Surrogate-model predictions

Task: estimate the estimated r²SCAN+rVV10 result for P4/mmm NbIr(101) on Fm-3m Ir(111).
Answer: work of separation 5.25 J/m²

Task: estimate the estimated r²SCAN+rVV10 result for Pm-3m NiAl(111) on P-3m1 Ac2O3(0001) (remark: this method failed a lab check: work of separation).
Answer: work of separation 2.1 J/m²

Q: What does estimated r²SCAN+rVV10 give for the Cu(001)/Ta-terminated TaN(0001) (ε-TaN type) interface (remark: this method has passed no lab check, and failed one on pairs that react)?
A: The work of separation is 4.69 J/m².

Task: estimate the estimated r²SCAN+rVV10 result for the NbAu₂(11-20)/NaYS₂(10-14) interface (remark: this method failed a lab check: work of separation).
Answer: work of separation 1.29 J/m²

Task: estimate the estimated r²SCAN+rVV10 result for R-3c NdAlO3(0001) on Fd-3m Ge(111).
Answer: work of separation 1.02 J/m²

Q: What does estimated r²SCAN+rVV10 give for the ScRh₃(110)/orthorhombic CsPbBr₃(010) interface (remark: this method failed a lab check: work of separation)?
A: The work of separation is 1.76 J/m².

Q: What does estimated r²SCAN+rVV10 give for the TaIr₃(110)/V₃B₂(100) interface?
A: The work of separation is 5.97 J/m².

Q: What does estimated r²SCAN+rVV10 give for the ThNi₂(0001)/cubic ZrO₂(110) interface (remark: this method failed a lab check: work of separation)?
A: The work of separation is 1.95 J/m².

Q: What does estimated r²SCAN+rVV10 give for Al3Sc(111) on Si-ended Mo3Si(110) (A15 structure) (remark: this method has passed no lab check, and failed one on pairs that react)?
A: The work of separation is 2.74 J/m².

Task: estimate the estimated r²SCAN+rVV10 result for the LuNiSb(100)/MgCl₂(0001) interface.
Answer: work of separation 0.4 J/m²

Task: estimate the estimated r²SCAN+rVV10 result for the MgPd(110)/Bi₄Ge₃O₁₂(110) interface (remark: this method failed a lab check: work of separation).
Answer: work of separation 1.69 J/m²

Task: estimate the estimated r²SCAN+rVV10 result for P63/mmc Mg(0001) on P4/nmm SrHBr(001) (remark: this method failed a lab check: work of separation).
Answer: work of separation 0.18 J/m²